Rough figures, taken from calculations and perturbed at random.

For α-CaF₂(110) grown on trigonal SrMg₂Sb₂(101̄1), the approximate r²SCAN+rVV10 with HSE06 band edges VBO (CaF₂ relative to SrMg₂Sb₂) is about -6.6 eV.
Here the VBO (In₀.₈₁₂₅Ga₀.₁₈₇₅As relative to In₀.₁₂₅Al₀.₈₇₅As₀.₈₁₂₅Sb₀.₁₈₇₅) for InGaAs (In fraction 0.8125)/In₀.₁₂₅Al₀.₈₇₅As₀.₈₁₂₅Sb₀.₁₈₇₅, pseudomorphic on InP(110) is given by approximate HSE06 + SOC as about 0.28 eV.
The approximate DFT-r2SCAN value of the ε(-3/-4) − Ev for a hafnium–oxygen divacancy (VHf–VO) in polar orthorhombic HfO₂ (Pca2₁) (remark: v_Hf–v_O(-4) may not be converged) is about 5.4 eV.
The approximate DFT-HSE06 result for the binding energy Eb (EF = Ev + Eg/2, positive = bound) of a substitutional boron atom next to a substitutional antimony atom (BSi–SbSi) in c-Si is about 1.20 eV.
Estimated metastable Ec − ε(+2/+1) for Si on Ga's site next to interstitial H in zinc-blende GaAs (F-43m) (approximate DFT-HSE06): about 0.68 eV.
The binding energy Eb (neutral defects, positive = bound) that approximate DFT-HSE06 assigns to carbon incorporated on the gallium sublattice next to calcium incorporated on the gallium sublattice (CGa–CaGa) in wurtzite GaN is about 4.0 eV.
The entry for fluorine incorporated on the oxygen sublattice next to nitrogen incorporated on the oxygen sublattice (FO–NO) in monoclinic ZrO₂ records the approximate DFT-r2SCAN binding energy Eb ((F_O–N_O)⁺³ from F_O⁺¹ + N_O⁺², positive = bound) as about -0.30 eV.
